Values estimated by a neural network.

Q: What does ML-r2SCAN meta-GGA give for a dilute solid solution of antimony in W (Pm-3n)?
A: The heat of solution from its element is 1.92 eV.

Task: estimate the ML-r²SCAN0 result for Sn2NdLiO6 (Pmc2_1).
Answer: electronic permittivity 3.64

Q: What does ML-HSE06 + SOC give for the Zn0.875Hg0.125Te/In0.0625Al0.9375As0.125Sb0.875 interface, pseudomorphic on InP(001) (remark: this method failed a lab check)?
A: The electron barrier from the first layer into the second is -0.25 eV.

Task: estimate the ML-r2SCAN meta-GGA result for a HfSi contact on ZnO(10-10).
Answer: interface energy -1.07 J/m²

Task: estimate the ML-r²SCAN+rVV10 result for amorphous Ir72Ge15Al13 oxide (remark: a learned potential made the glass).
Answer: Young's modulus 86 GPa

Task: estimate the ML-r²SCAN+U result for the (101) surface of CuSc3O6 (Cm).
Answer: surface energy 1.04 J/m²

Task: estimate the ML-r²SCAN+rVV10 with HSE06 band edges result for the orthorhombic NiFe2O4(011) [spinel (111)]/rhombohedral Al2O3(0001) heterojunction.
Answer: valence offset (film less substrate) 0.72 eV

Task: estimate the ML-DFT-LDA result for Mg2CuSe6 (Amm2).
Answer: shear modulus 25.5 GPa